# Predictions of a model fitted to DFT for real and hypothetical materials (not calculations)

Q: What does ML-r2SCAN give for a-SiO₂/a-HfO₂ (oxide layer: 75% Bi + 25% La) (remark: a learned potential made the glass; this method failed a lab check; the HfO2 is largely crystalline)?
A: The Vth shift is -0.71 V.

Q: What does ML-r2SCAN+rVV10 give for the (110) surface of BaHgGeS4 (space group Ama2)?
A: The IP is 6.2 eV.

Task: estimate the ML-r2SCAN result for the Cd₆Ge₃B₈C₂O₂₀(110) surface (space group I-42d, No. 122).
Answer: IP 6.0 eV

Task: estimate the ML-r2SCAN with HSE06 band edges result for the Zr₃Cu₄Si₂/AlN (10-10) interface (remark: this method failed a lab check).
Answer: electron injection barrier 2.5 eV

Task: estimate the ML-r2SCAN+rVV10 with HSE06 band edges result for monolayer MoSSe (S side down) on VSe2 (remark: this method failed a lab check).
Answer: electron injection barrier 0.8 eV

Task: estimate the ML-r2SCAN+rVV10 result for the Rb₈TeW₃O₁₆(011) surface (space group P-1, No. 2).
Answer: γ_surf 0.4 J m-2

Q: What does ML-r2SCAN with HSE06 band edges give for O-site As (As_O) in BaTeO₃ (space group P2₁/m, No. 11) (in the growth that favours it most) (remark: further charges may be stable)?
A: The energy of defect formation with the Fermi level at the gap centre is 4.0 eV.

Q: What does ML-HSE06 give for MgTa2O6 (space group Pbcn)?
A: The heat of formation is -3.0 eV/atom.